Estimated by a model fitted to DFT

formula	space group	system	method	result
o-HfO2	Pca21	single S atom replacing O next to the N interstitial	ML-HSE06	energy released by the reaction S_O(-2) + N_i(-1) → S_O–N_i(-3) 0.52 eV
zinc-blende AlAs	-	single C atom replacing As adjacent to one F atom in an interstitial position	estimated HSE06	binding energy (positive if they attract) (C_As(-1) + F_i(+1) → C_As–F_i(0)) 0.92 eV